Estimates, from a fitted model

Table. ML-estimated thermal conductivity [W/(cm K)].
P-3m1 Bi2Hg2Yb is 0.064
Cu3Rb2Se4 is 0.0223
F-43m HfOSb is 0.138
EuN6O10 is 0.0209
HfIr0.147C0.833 is 0.198
O6PdV2 is 0.074
GeTe0.27S0.73 is 0.0089
Ge0.2C0.8O2 is 0.0384
Ba3Ga2H14O22S3 is 0.0110
Sn0.98Cu0.02S2 is 0.0405
Dy2S7Si2 is 0.0146
Ca1.004Mg0.982Mn0.003In0.04Fe0.011C1.96O6 is 0.062
BO7ScSi2 is 0.075
Ge4NiO10Rb2 is 0.0211
Sm3Mn3Ge2Te12 is 0.0075
CoGa2SeTe3 is 0.0221